amorphous Al0.54Si0.39Sc0.04Y0.03OxNy (N/(N+O) = 0.3) was studied in ML-r²SCAN (remark: a learned potential made the glass), where its formation energy per atom (ΔE_f) equals -2.5 eV per atom.
tetragonal Ce2CdZn (P4/mmm) was studied in ML-r2SCAN+rVV10, where its elastic shear modulus equals 25 GPa.
an amorphous SiO2/HfO2 gate stack with 75% Nb–25% Lu oxide dipole layer was studied in ML-r²SCAN (remark: a learned potential made the glass; this method failed a lab check; the HfO2 is largely crystalline), where its threshold voltage shift ΔV_th equals -0.10 V.
Pd(111) on MgF2(101) (rutile structure) was studied in ML-r2SCAN+rVV10 with HSE06 band edges, where its electron injection barrier equals 3.9 eV.
Within ML-r²SCAN, a tetragonal dibarium stannate(0 0 1) slab (I4/mmm) is found to have a surface energy γ of 0.6 J/m2.
Within ML-r²SCAN, amorphous SiO2/HfO2 with an oxide layer of 75% Yb and 25% Tb (remark: a learned potential made the glass; this method failed a lab check; the HfO2 is largely crystalline) is found to have a threshold voltage shift ΔV_th of -0.31 V.
Fm-3m Li2Te(111) on F-43m GaAs(100) was studied in ML-r2SCAN+rVV10 (remark: this method failed a lab check), where its W_sep equals 0.6 J/m2.
Substitutional lithium on the zinc site (Li_Zn) in cubic Zn4SeS3 (P-43m) (optimal growth conditions for forming the defect) was studied in ML-r2SCAN with HSE06 band edges (remark: further charges may be stable), where its formation energy (E_F = E_g/2) equals -0.1 eV.
tetragonal LaMnCoSi2 (I-4m2) was studied in ML-r²SCAN, where its room-temperature resistivity equals 38 uOhm cm.
The (110) surface of La3MnO6 (Cmc21) was studied in an ML model of the study of adsorption in HSE06+D4 (starting from r2SCAN's structures), where its HSE06+D4 adsorption energy of fluorine equals -0.9 eV.
a Cr3C2(100)/ferroelectric orthorhombic HfO2(110) Schottky contact, coincidence cell 3 was studied in ML-r2SCAN+rVV10 with HSE06 band edges (remark: this method failed a lab check), where its electron injection barrier equals 2.0 eV.
A neutral missing selenium atom (v_Se) in orthorhombic silicon(IV) selenide (Fdd2) (Se-rich conditions) was studied in ML-r2SCAN+rVV10, where its defect formation energy equals 1.9 eV.
Within ML-r²SCAN, one tin and one gallium atom with their lattice sites swapped in trigonal Ga2Sn2O3 (P-3) (charge: 0) is found to have a swap energy ΔE_swap for two nearby atoms of 1.0 eV.
Sr9La2GeSb3Pd10 (P-4m2) was studied in ML-r²SCAN, where its estimated band gap equals 0.0 eV.
the crystalline W3AlN4–a-Al2O3 interface, with 4.5 O/nm² at the interface was studied in ML-r²SCAN (remark: a learned potential made the glass; this method failed a lab check), where its eWF equals 4.7 eV.
The (10-3) surface of CsTi2Cr8Si20Te40 (Pm) was studied in ML-RPBE, where its CO adsorption energy (RPBE) equals -0.6 eV.